Approximate values: calculated results with some random noise added.

The peak energy of the highest guest-atom jump that approximate r2SCAN assigns to Al-vacancy-assisted migration of Al-site Fe in alumina (Al2O3) (C2/m, θ-phase, charge state -3, unpaired electrons: 5) is about 1.7 eV.
For C on O's site next to Ti on Hf's site in monoclinic HfO2 (P21/c), we find the approximate r2SCAN E_rel (lowest found at r = 4.02 Å, q = -2, zero at the nearest pair) to be 0.70 eV.
For the E(interstitial in GaP bulk) − E(main interface site) of O as an interstitial at the interface of GaP on Si(001) (1.69×10¹⁴ per cm²), approximate HSE06 yields about 1.6 eV.
The dopant energy in bulk Si relative to bulk Si0.75Ge0.25 for Bi_Ge or Bi_Si at the interface between Si and the Si0.75Ge0.25(001) substrate (1.66×10¹⁴ per cm²) (remark: the alloy is an ordered stand-in), according to approximate r2SCAN, is 0.09 eV.
The approximate r2SCAN unrelaxed work of separation for Cd3Nb deposited on a-ZrO2 (remark: a learned potential made the glass) is 0.7 J/m^2.
What does approximate HSE06 give for the E_mig for 3D diffusion of Br migration by the interstitial mechanism in BeO (P63mc, wurtzite, charge -1)? about 2.85 eV.
For the valence band offset E_v(GaSe) − E_v(BN) for BN on GaSe (remark: this method failed a lab check: barrier for holes), the approximate r²SCAN+rVV10 with HSE06 band edges value is 0.6 eV.
Evaluating the pairing energy for neutral pair from neutral constituents (isolated defects minus complex) for the C_{As}-Mg_{Ga} complex in gallium arsenide (GaAs) with approximate HSE06 gives 0.07 eV.
[approximate r²SCAN+rVV10 with HSE06 band edges] The valence band offset E_v(Mo0.5W0.5S2) − E_v(MgCl2) for the magnesium chloride/MoxW1−xS2 (x = 0.5) vdW heterojunction (remark: this method failed a lab check: barrier for holes) is 3.49 eV.
